Estimates for ideal, clean interfaces

monoclinic Ni3Sn4(100)/W(110) (Im-3m) junction by surrogate r²SCAN+rVV10 => work per unit area to separate the interface into two free surfaces 3.61 J/m²
cubic TbMg(100)/tetragonal InBi(001) junction by surrogate r²SCAN+rVV10 => work per unit area to separate the interface into two free surfaces 2 J/m²
cubic ErMg(100)/cubic BN(110) junction by surrogate r²SCAN+rVV10 (remark: this method failed a lab check: work of separation) => work per unit area to separate the interface into two free surfaces 2.36 J/m²
Fm-3m ThP(100) on Cmcm YGe3(021) by surrogate r²SCAN+rVV10 => work per unit area to separate the interface into two free surfaces 1.29 J/m²
P4/nmm BaHI(001) on P42/mnm MgTa2O6(100) by surrogate r²SCAN+rVV10 => work per unit area to separate the interface into two free surfaces 0.49 J/m²
Fm-3m Co2MnSi(110) on P63/mmc Ru(10-11) by surrogate r²SCAN+rVV10 => work per unit area to separate the interface into two free surfaces 4.86 J/m²
tetragonal FePt(001)/rhombohedral Ga2O3(01-12) junction by surrogate r²SCAN+rVV10 (remark: this method failed a lab check: work of separation) => work per unit area to separate the interface into two free surfaces 2.3 J/m²
cubic Rh2P(111)/hexagonal Zr(0001) junction by surrogate r²SCAN+rVV10 => work per unit area to separate the interface into two free surfaces 3.84 J/m²
orthorhombic Cr3C2(001)/cubic SnF3(100) junction by surrogate r²SCAN+rVV10 (remark: this method failed a lab check: work of separation) => work per unit area to separate the interface into two free surfaces 1.11 J/m²
Be(0001)/GaN(11−20) (wurtzite type) interface by surrogate r²SCAN+rVV10 (remark: this method failed its lab check) => reversible work per unit area to separate the interface into two free surfaces 1.9 J/m²
Pb(111)/Si3N4(10−10) (α-silicon nitride structure) interface by surrogate r²SCAN+rVV10 (remark: this method failed its lab check) => reversible work per unit area to separate the interface into two free surfaces 1.24 J/m²
Al(111)/BeO(11−20) (wurtzite type) interface by surrogate r²SCAN+rVV10 (remark: this method failed a lab check: a work of adhesion's change between two substrates) => reversible work per unit area to separate the interface into two free surfaces 0.45 J/m²
Y(0001)/LiCl(001) (rock salt type) interface by surrogate r²SCAN+rVV10 (remark: this method failed a lab check: a work of adhesion's change between two substrates) => reversible work per unit area to separate the interface into two free surfaces 0.45 J/m²
tetragonal InGaP2(001) [zincblende (100)]/tetragonal Cu2HgGeS4(001) junction by surrogate r²SCAN+rVV10 => work per unit area to separate the interface into two free surfaces 1.25 J/m²
hexagonal ZrNi3(10-10)/hexagonal GaN(10-10) junction by surrogate r²SCAN+rVV10 (remark: this method failed a lab check: work of separation) => work per unit area to separate the interface into two free surfaces 3.15 J/m²
cubic InTe(111)/cubic Nb3Sn(100) junction by surrogate r²SCAN+rVV10 => work per unit area to separate the interface into two free surfaces 2.37 J/m²